# Estimates from a network trained on simulations

With ML-r²SCAN+rVV10, we obtain for ML Bi<sub>2</sub>Te<sub>3</sub> in contact with Ag(100) a unrelaxed work of separation of 0.82 J/m².
Calculations on ML SnO in contact with graphite with ML-r²SCAN+rVV10 yield a unrelaxed work of separation of 0.22 J/m².